Machine-learning estimates, not calculations

According to ML-r²SCAN+rVV10, Pt₃Te₄(0001) [R3̄m]/Cu(111) [Fm3̄m] has a work of separation W_sep of 1.5 J/m^2.
According to ML-r²SCAN+rVV10, C2/m Ta2Te3(20-1) on Fm-3m SrF2(111) (remark: this method failed a lab check: work of separation) has a work of separation W_sep of 0.2 J/m^2.
At the ML-r²SCAN+rVV10 level, NbIr(100) [P4/mmm]/MgSe(100) [Fm3̄m] (remark: this method failed a lab check: work of separation) shows a work of separation W_sep of 2 J/m^2.
At the ML-r²SCAN+rVV10 level, RbLaSe₂(112̄0) [R3̄m]/Sr₃V₂O₈(011̄2) [R3̄m] shows a work of separation W_sep of 0.8 J/m^2.
According to ML-r²SCAN+rVV10, P63/mmc Ti2InN(0001) on P4/mmm MnPd(110) has a work of separation W_sep of 4.1 J/m^2.
According to ML-r²SCAN+rVV10, Mo₃Si(100) [Pm3̄n]/Ta₂Si(101) [I4/mcm] has a work of separation W_sep of 4.9 J/m^2.
At the ML-r²SCAN+rVV10 level, TmTl(111) [Pm3̄m]/Si₃Ge(210) [P4̄m2] [diamond structure (310)] (remark: this method failed a lab check: work of separation) shows a work of separation W_sep of 2.6 J/m^2.
According to ML-r²SCAN+rVV10, ThRh₃(100) [Pm3̄m]/ZnSnAs₂(100) [I4̄2d] (remark: this method failed a lab check: work of separation) has a work of separation W_sep of 4 J/m^2.
According to ML-r²SCAN+rVV10, SrCu₂O₂(100) [I4₁/amd]/Si₂N₂O(110) [Cmc2₁] has a work of separation W_sep of 2.5 J/m^2.
At the ML-r²SCAN+rVV10 level, Fm-3m K2Te(110) on Fd-3m ZnAl2O4(110) shows a work of separation W_sep of 0.8 J/m^2.
According to ML-r²SCAN+rVV10, Pt₂Si(100) [I4/mmm]/MgH₂(110) [P4₂/mnm] (remark: this method failed a lab check: work of separation) has a work of separation W_sep of 1.4 J/m^2.
At the ML-r²SCAN+rVV10 level, ZrRu(110) [Pm3̄m]/NbSb₂(201̄) [C2/m] shows a work of separation W_sep of 2.6 J/m^2.